Estimates for ideal, clean interfaces

| compound | method | remark | work of separation [J/m²] |
|---|---|---|---|
| I-4 Zr3Te(110) on R-3m B13C2(01-12) | ML-r2SCAN+rVV10 | - | 5.1 |
| hexagonal ScB2(10-11) with a cubic TaN(100) overlayer | ML-r2SCAN+rVV10 | - | 3 |
| hexagonal PbI2(0001) with a monoclinic Al2O3(100) overlayer | ML-r2SCAN+rVV10 | - | 0.2 |
| Fm-3m Pb(100) on I4/m Zr5Te4(100) | ML-r2SCAN+rVV10 | - | 0.8 |
| hexagonal NbN(10-11) with a hexagonal Hf5Ge3(10-10) overlayer | ML-r2SCAN+rVV10 | - | 3.7 |
| Pm-3m HoHg(110) on Pa-3 MgSe2(110) | ML-r2SCAN+rVV10 | this method failed a lab check: work of separation | 2.5 |
| chalcopyrite MgGeAs2(100) with a cubic BaNbO3(100) overlayer | ML-r2SCAN+rVV10 | this method failed a lab check: work of separation | 1.6 |
| cubic LaS(100) with a cubic ZrC(100) overlayer | ML-r2SCAN+rVV10 | - | 1.2 |
| cubic BaSnO3(100) with a tetragonal Zn3P2(001) overlayer | ML-r2SCAN+rVV10 | - | 1.1 |
| Pm-3n Nb3Sn(110) on Pnnm CaBr2(110) | ML-r2SCAN+rVV10 | this method failed a lab check: work of separation | 0.8 |
| F-43m AlSb(100) on Pm-3m CsAu(110) | ML-r2SCAN+rVV10 | - | 0.8 |
| Ccce AuSn4(010) on P6/mmm MgB2(10-11) | ML-r2SCAN+rVV10 | - | 1.6 |
| Pmmn TaNi3(100) on C2/m Nb2Se(100) | ML-r2SCAN+rVV10 | - | 2.9 |
| β-BaB2O4(11-20) with a bcc Cr(111) overlayer | ML-r2SCAN+rVV10 | this method failed a lab check: work of separation | 1.1 |
| orthorhombic SrH2(100) with a tetragonal Zr5Te4(110) overlayer | ML-r2SCAN+rVV10 | this method failed a lab check: work of separation | 1.1 |
| trigonal Nd2O2S(0001) with a cubic AlAs(111)B overlayer | ML-r2SCAN+rVV10 | - | 1.4 |